compound; symmetry; theory; cohesive energy of the solid [eV per atom]
ScMo2B2; P4/mbm; ML-r2SCAN; 6.0
Mg4Au5Ga; P4/mmm; ML-r2SCAN; 3.2
HgMoSe4; P-6m2; ML-r2SCAN+rVV10; 3.2
Sn3Ge19Si4; C2; ML-r2SCAN+rVV10; 4.1
CaPd2MgPt; P31m; ML-r2SCAN; 4.2
In15TiSb8O48; P312; ML-r2SCAN; 4.4
B2TeS2; P-4m2; ML-r2SCAN+rVV10; 4.4
Fe5Ni4Pd; P4/mmm; ML-r2SCAN; 4.7